Ba2HfMnO6 [P4mm], Mn vacancy by ML-r2SCAN with HSE06 band edges (remark: further charges may be stable) -> E(0/+) - E_VBM 0.9 eV
Mg2B2O5 (dimagnesium diborate) [P-1, #2], N_O by ML-HSE06 (remark: further charges may be stable) -> E(0/+) - E_VBM 0.2 eV
CaSn2F6 [P-1, #2], La_Ca by ML-r2SCAN+rVV10 with HSE06 band edges (remark: further charges may be stable) -> E(0/+) - E_VBM 3.3 eV
BaGeTeO6 [P312, #149], F_O by ML-r2SCAN with HSE06 band edges (remark: further charges may be stable) -> E(0/+) - E_VBM 3.8 eV